These calculated values have been blurred a little, so none is exact.

The predicted complex binding energy ((Va_W-H_i)^2- from Va_W^2- + H_i^0, positive = bound) for a vacancy of W next to interstitial H in 2H-WSe2 (P63/mmc), using approximate HSE, is 1.70 eV.
For the E(As site, bulk AlAs) − E(main interface site) for AlAs on (001) GaAs with O substitution for As at the interface (sheet concentration of 1.56×10¹⁴ atoms/cm²) (remark: a nearly equal site gives another shift), the approximate r²SCAN value is about 0.01 eV.
Next is P63/mmc MoTe2(0001) on P63/mmc InSe(0001), where approximate r2SCAN+rVV10 with HSE06 band edges puts the valence-band edge of MoTe2 above that of InSe at about 0.66 eV.
For Be on Ga's site next to interstitial H in CuAu-I ordered InGaAs2 (P-4m2, an ordered alloy), the complex binding energy (neutral pair from neutral constituents, positive = bound) expected from approximate HSE is about 1.54 eV.
With exchange and correlation described by approximate r²SCAN, the Qd for Ga migration by the vacancy mechanism in Ti (P63/mmc, hcp, on Ti's site, paired with a vacancy of Ti) is 2.8 eV.
Going by approximate HSE, the complex binding energy (neutral pair from neutral constituents, positive = bound) for the O-Al pair (O_i–Al_Ge) in Ge-I should be 0.82 eV.
The approximate r²SCAN result for the activation barrier for 3D migration (upper bound) of Sn_i diffusion in tetragonal GaInAs2 (P-4m2, no. 115, ordered zinc-blende, doubly positive) (remark: In r2SCAN a form with the displaced host atom further from the guest, or the host further rearranged, lies up to 0.1 eV below the lowest compact form) is 0.8 eV.
The approximate HSE complex binding energy (neutral pair from neutral constituents, positive = bound) for the Sc-P pair (Sc_Ga–P_N) in wurtzite GaN is about -0.20 eV.
